# Machine-learning estimates for possibly hypothetical materials (not calculations)

compound & symmetry & system & method & lattice thermal conductivity [W m-1 K-1] \\
\hline
RhAgIn$_{2}$Li$_{2}$Se$_{6}$ & No. 194 & absolute temperature 300 K & ML-DFT-r2SCAN & 1.35 \\
Ba2NiZnO2S2 & P4/mmm & at 300 K & ML-DFT-r2SCAN & 2.74 \\
manganese titanium oxide Mn$_{2}$Ti$_{3}$O$_{8}$ & No. 12 & absolute temperature 300 K & ML-r²SCAN+U & 4.2 \\
Na$_{4}$SeO$_{5}$ & No. 2 & absolute temperature 300 K & ML-DFT-r2SCAN & 2.38 \\
zinc scandium niobium nitride ZnScNb$_{2}$N$_{5}$ & No. 62 & absolute temperature 300 K & ML-DFT-r2SCAN & 4.9 \\
Cr$_{2}$Cu$_{2}$OS$_{3}$ & No. 5 & absolute temperature 300 K & ML-DFT-r2SCAN & 1.91 \\
GaGdSi$_{2}$O$_{7}$ & No. 14 & absolute temperature 300 K & ML-DFT-r2SCAN & 5.4 \\
magnesium copper palladium fluoride MgCuPd$_{2}$F$_{12}$ & No. 10 & absolute temperature 300 K & ML-DFT-r2SCAN & 3.36 \\
SrBrF & No. 129 & absolute temperature 300 K & ML-r²SCAN+rVV10 & 2.97 \\
Zn$_{2}$Mg$_{2}$Ca$_{3}$GeN$_{6}$ & No. 52 & absolute temperature 300 K & ML-DFT-r2SCAN & 3.49 \\
rubidium cerium yttrium telluride Rb$_{3}$CeY$_{2}$Te$_{6}$ & No. 12 & absolute temperature 300 K & ML-r²SCAN+rVV10 & 2.13 \\
CdSiN$_{2}$ & No. 122 & absolute temperature 300 K & ML-DFT-r2SCAN & 24.9 \\
silver palladium chromium sulfide AgPdCrS$_{4}$ & No. 74 & absolute temperature 300 K & ML-r²SCAN+U & 6.5 \\
GeSi$_{5}$C$_{6}$ & No. 156 & absolute temperature 300 K & ML-DFT-r2SCAN & 189 \\
manganese vanadium oxide MnV$_{4}$O$_{9}$ & No. 85 & absolute temperature 300 K & ML-r²SCAN+U & 4.7 \\
ordered Zr$_{3}$TcTe$_{1.5}$S$_{9.5}$ & No. 5 & absolute temperature 300 K & ML-DFT-r2SCAN & 2.61 \\